# Surrogate-model predictions for real and hypothetical materials (not simulated directly)

formula; space group; system; method; remark; result
crystalline Mo₃WC₄/amorphous HfO₂ stack, interfacial oxygen 7 nm⁻²; -; -; ML-r²SCAN; a learned potential made the glass; ideal work of separation with unrelaxed surfaces 2.66 J m⁻²
amorphous germanium-arsenic-tellurium-selenium (27 at.% Ge, 11 at.% As, 36 at.% Te and 26 at.% Se); -; -; ML-r2SCAN+D3; a learned potential made the glass; estimated band gap excluding tail states 1.15 eV
fluorite-type CaF₂(111)/Zr(0001) interface; -; -; ML-r2SCAN+rVV10 with HSE06 band edges; -; n-type barrier height 2.54 eV
o-hafnium oxide; #29; tin substitutional on hafnium; ML-HSE; further charges may be stable; (-/0) CTL above the VBM 4.39 eV
Nb3Si; Pm-3n; -; ML-r²SCAN; -; ρ(300 K) 116 μΩ·cm
amorphous SiO₂–HfO₂ dielectric stack whose niobium oxide interlayer contains 10.9×10¹⁴ cations per square centimetre; -; -; ML-r²SCAN; "a learned potential made the glass; this method failed a lab check; the HfO2 is largely crystalline"; ΔVth -0.238 V
(100)-oriented CoY₃Si₅ surface; #43; -; ML-r²SCAN; -; work function 3.80 eV
amorphous Zr0.8Sc0.2O1.9 on monolayer MoS2; -; -; ML-r2SCAN with hybrid band edges; "a learned potential made the glass; this method failed a lab check"; conduction band discontinuity (Zr₀.₈Sc₀.₂O₁.₉ relative to MoS₂) 2.04 eV